Output of a DFT surrogate for real and hypothetical materials (not simulated directly):

1. CuS₂ [Pnnm]: ML-r2SCAN+rVV10 spectral extent of optical hyperbolicity 0.000 eV
2. Sc₂Ge₂O₇ [C2/m]: ML-PBE0, of the electrons alone, at long wavelengths birefringence Δn 0.047